Surrogate-model predictions

Q: What does ML-r2SCAN+rVV10 give for an orthorhombic HfSi(001)/hexagonal YCo5(10-10) stack?
A: The work of separation is 4.2 J/m².

Q: What does ML-r2SCAN+rVV10 give for a cubic TbAs(100)/cubic NbIr3(100) stack?
A: The work of separation is 3.2 J/m².

Task: estimate the ML-r2SCAN+rVV10 result for I41md NbAs(101) on Imma Zn2SnO4(101) [spinel (111)] (remark: this method failed a lab check: work of separation).
Answer: work of separation 1.4 J/m²

Task: estimate the ML-r2SCAN+rVV10 result for the Ba(110)–MoSi2(110) interface (remark: this method has passed no lab check, and failed one on pairs that react).
Answer: work of separation 1.9 J/m²

Task: estimate the ML-r2SCAN+rVV10 result for a tetragonal Ti4O5(101)/monoclinic Ta2Se3(10-1) stack.
Answer: work of separation 1.8 J/m²

Q: What does ML-r2SCAN+rVV10 give for a hexagonal HfB2(11-20)/tetragonal Ag2BaGeS4(100) stack (remark: this method failed a lab check: work of separation)?
A: The work of separation is 1.8 J/m².

Q: What does ML-r2SCAN+rVV10 give for a cubic V(100)/orthorhombic Rb2P3(111) stack (remark: this method failed a lab check: work of separation)?
A: The work of separation is 2.4 J/m².

Q: What does ML-r2SCAN+rVV10 give for a rhombohedral RbDyO2(0001)/tetragonal AgLaOS(001) stack?
A: The work of separation is 0.7 J/m².

Q: What does ML-r2SCAN+rVV10 give for P63/mmc Na3Sb(0001) on P63mc CdBr2(0001) [4H polytype]?
A: The work of separation is 0.3 J/m².

Q: What does ML-r2SCAN+rVV10 give for a cubic NiAl(110)/cubic Ni(110) stack?
A: The work of separation is 3.9 J/m².

Task: estimate the ML-r2SCAN+rVV10 result for a hexagonal Ti(0001)/trigonal Mg4Nb2O9(0001) stack (remark: this method failed a lab check: work of separation).
Answer: work of separation 2.8 J/m²

Q: What does ML-r2SCAN+rVV10 give for a cubic ScAuSn(110)/orthorhombic In4Te3(010) stack?
A: The work of separation is 1 J/m².

Q: What does ML-r2SCAN+rVV10 give for an orthorhombic PdSi(101)/hexagonal NbGe2(10-11) stack?
A: The work of separation is 2.4 J/m².

Q: What does ML-r2SCAN+rVV10 give for a cubic LaH2(111)/orthorhombic Cs2P3(111) stack (remark: this method failed a lab check: work of separation)?
A: The work of separation is 0.6 J/m².

Task: estimate the ML-r2SCAN+rVV10 result for a tetragonal La2O2Te(101)/cubic Li2S(110) stack.
Answer: work of separation 0.7 J/m²

Task: estimate the ML-r2SCAN+rVV10 result for P63/mmc Er(0001) on Fm-3m LiCl(100) (remark: this method failed a lab check: work of separation).
Answer: work of separation 0.5 J/m²